* AgMgAsS4 (Pca21), Br on S's site: ML-HSE (remark: further charges may be stable) transition level above valence band (0/-1) 1.53 eV
* NZP-type SrZr4(PO4)6, Nb substituting for Zr (Nb(Zr)): ML-HSE (remark: further charges may be stable) transition level above valence band (0/-1) 5.01 eV